Estimated by a model fitted to DFT

| compound | functional | remark | result |
|---|---|---|---|
| Pm-3m TmTl(100) on Fm-3m ZrB12(100) | estimated r2SCAN+rVV10 | - | ideal work of separation (W_sep) 3.8 J m-2 |
| Pm-3m FeCo(110) on Pn-3m SiC2N4(110) | estimated r2SCAN+rVV10 | this method failed a lab check: work of separation | ideal work of separation (W_sep) 0.8 J m-2 |
| orthorhombic Ta5B6(010) on rhombohedral RbLuO2(10-14) | estimated r2SCAN+rVV10 | this method failed a lab check: work of separation | ideal work of separation (W_sep) 1.3 J m-2 |
| P63/mmc Co(0001) on Pm-3m LaPd3(110) | estimated r2SCAN+rVV10 | - | ideal work of separation (W_sep) 3.1 J m-2 |
| Pm-3n W(110) on Pm-3m YB6(110) | estimated r2SCAN+rVV10 | - | ideal work of separation (W_sep) 4.7 J m-2 |
| rhombohedral Ni3C(01-12) on hexagonal Tb(10-11) | estimated r2SCAN+rVV10 | - | ideal work of separation (W_sep) 4 J m-2 |
| Pm-3m Ti3InN(110) on P4mm PbTiO3(100) | estimated r2SCAN+rVV10 | this method failed a lab check: work of separation | ideal work of separation (W_sep) 3.5 J m-2 |
| cubic YNi2(100) on hexagonal Ta2GaC(0001) | estimated r2SCAN+rVV10 | - | ideal work of separation (W_sep) 4.2 J m-2 |
| cubic Bi4Si3O12(110) on cubic SrZrO3(110) | estimated r2SCAN+rVV10 | - | ideal work of separation (W_sep) 1.2 J m-2 |
| Hf(0001) on ZnO(10−10) (wurtzite structure) | estimated r2SCAN+rVV10 | this method failed a lab check: a work of adhesion's change between two substrates | separation work 2.9 J m-2 |
| orthorhombic FeP2(001) on tetragonal Zr3GeO8(101) | estimated r2SCAN+rVV10 | - | ideal work of separation (W_sep) 1.9 J m-2 |
| I4/mmm In(110) on I-42m NiSi3P4(100) | estimated r2SCAN+rVV10 | this method failed a lab check: work of separation | ideal work of separation (W_sep) 1.2 J m-2 |
| Pm-3m NdZn(100) on Fm-3m Rb2SnCl6(100) | estimated r2SCAN+rVV10 | this method failed a lab check: work of separation | ideal work of separation (W_sep) 0.6 J m-2 |
| cubic ZrIr3(111) on tetragonal In(101) | estimated r2SCAN+rVV10 | - | ideal work of separation (W_sep) 2.9 J m-2 |
| cubic BaO(100) on monoclinic Sc2Si2O7(110) | estimated r2SCAN+rVV10 | - | ideal work of separation (W_sep) 1 J m-2 |
| CoAl(110) on YSi(010) (CrB structure) | estimated r2SCAN+rVV10 | this method has passed no lab check, and failed one on pairs that react | separation work 2.5 J m-2 |
| P6/mmm TaB2(10-11) on Pnma TiB(210) | estimated r2SCAN+rVV10 | - | ideal work of separation (W_sep) 3.8 J m-2 |
| Pm-3m TbHg(100) on P63/mmc Nb2AlC(0001) | estimated r2SCAN+rVV10 | - | ideal work of separation (W_sep) 3.3 J m-2 |
| hexagonal Re(0001) on cubic LaMg(100) | estimated r2SCAN+rVV10 | - | ideal work of separation (W_sep) 2.9 J m-2 |
| tetragonal Ba2Nb5O9(001) on tetragonal SnF4(001) | estimated r2SCAN+rVV10 | this method failed a lab check: work of separation | ideal work of separation (W_sep) 1.7 J m-2 |
| tetragonal BaTiO3(100) on cubic Li2Se(110) | estimated r2SCAN+rVV10 | - | ideal work of separation (W_sep) 1 J m-2 |
| Pb(111) on PdSi(011) (MnP structure) | estimated r2SCAN+rVV10 | this method has passed no lab check, and failed one on pairs that react | separation work 1.4 J m-2 |
| cubic HoRh(111) on cubic NbIr3(111) | estimated r2SCAN+rVV10 | - | ideal work of separation (W_sep) 4 J m-2 |
| Rh(001) on top of wolframite-structured MgWO4(010) | estimated r2SCAN+rVV10 | this method failed a lab check: a work of adhesion's change between two substrates | separation work 1 J m-2 |
| I4/mmm Rb2HgO2(001) on R-3m Ba3P2O8(0001) | estimated r2SCAN+rVV10 | - | ideal work of separation (W_sep) 0.4 J m-2 |
| P63/mmc PtSn(10-11) on Pnma PtSi(100) | estimated r2SCAN+rVV10 | - | ideal work of separation (W_sep) 2.6 J m-2 |
| cubic YIr2(111) on rhombohedral GaF3(0001) | estimated r2SCAN+rVV10 | this method failed a lab check: work of separation | ideal work of separation (W_sep) 3 J m-2 |
| cubic Al(110) on cubic Ag(111) | estimated r2SCAN+rVV10 | - | ideal work of separation (W_sep) 1.8 J m-2 |
| cubic ScAl3(111) on tetragonal YPO4(110) | estimated r2SCAN+rVV10 | this method failed a lab check: work of separation | ideal work of separation (W_sep) 1.1 J m-2 |
| monoclinic Ga2O3(100) on orthorhombic PtO2(100) | estimated r2SCAN+rVV10 | - | ideal work of separation (W_sep) 2 J m-2 |
| Be(0001) on top of VSi-terminated A15-structured V3Si(001) | estimated r2SCAN+rVV10 | this method has passed no lab check, and failed one on pairs that react | separation work 3.5 J m-2 |
| rhombohedral Ti5Al2C3(0001) on hexagonal Zr(10-10) | estimated r2SCAN+rVV10 | - | ideal work of separation (W_sep) 3.6 J m-2 |